Machine-learning estimates, not calculations

Task: estimate the ML-HSE06 result for a vacancy of O next to interstitial Cu in θ-Al2O3 [C2/m] (remark: shallow levels aren't counted).
Answer: +1/0 level relative to the VBM 5.62 eV

Q: What does estimated HSE06 give for As on Zr's site next to Cl on O's site in monoclinic ZrO2 (remark: shallow levels aren't counted)?
A: The thermodynamic +4/+2 level above the valence band is 0.3 eV.

Q: What does estimated HSE06 give for the first-neighbour pair formed by substitutional In on the Hf site and Mo occupying one Hf site in polar orthorhombic HfO2 [Pca21] (remark: shallow levels aren't counted)?
A: The position of the +2/+1 level above the VBM is 0.34 eV.

Q: What does surrogate HSE06 give for La at a site normally held by Ga in the first coordination shell of substitutional P on the Ga site in monoclinic Ga2O3 (remark: shallow levels aren't counted)?
A: The thermodynamic +2/0 level above the valence band is 3.63 eV.

Task: estimate the ML-estimated HSE06 result for the Re_Si-H_i pair in α-quartz SiO2 (remark: shallow levels aren't counted).
Answer: transition level above valence band (+2/+1) 2.7 eV

Task: estimate the estimated HSE06 result for one Al atom in place of a host Si atom and K on the Si sublattice on neighbouring sites in 3C-SiC [F-43m] (remark: shallow levels aren't counted).
Answer: E(0/-1) − E_VBM 1.03 eV